# Estimates from a network trained on simulations for possibly hypothetical materials (not first-principles results)

ML-r2SCAN+rVV10 gives indium telluride (In2Te) (Cm, no. 8) a bulk modulus of 29.6 GPa. ML-DD-RSH-CAM gives an I atom occupying an O lattice site (IO) in Li4P2O7 (Pm, no. 6) (remark: further charges may be stable) a transition level above valence band (+1/0) of 6.99 eV.